Estimates, from a fitted model

# ML-estimated band gap [electron volts]; ML-estimated shear modulus [GPa]; ML-estimated bulk modulus [GPa]
P0.3V1.7O5, 2.19 37.5 74
Ge1 Pb1 Se3, 1.56 14.5 28.5
Ba1 Ca4 O5, 5.66 65 102
Cd0.75Ba0.25Cr2S4, 1.45 33.4 91
TiO1.9Se0.1, 2.36 72 172
Er1 Pt1 Sb1, 0.12 57 124
Bi4 Cr1 Nb6 O27 Sm3, 2.79 55 116
TlAgS0.06Se0.94, 0.75 12.0 38.3
B1 Ge2 Na3 S8 Zn1, 3.13 14.1 27.5
Al1 Cl1 H6 Se4, 3.78 5.8 11.4
RbCl0.75Br0.25, 7.66 7.4 16.2
YAs0.2V3.8O8, 0.54 72 174
As1 C3 F6 N1 O1 S2, 4.22 5.2 9.2
Li0.97Na0.03NdS2O8, 7.30 30.4 64
Br0.9Cl0.1, 2.10 4.78 8.2
Y0.4Al0.6N, 4.01 85 153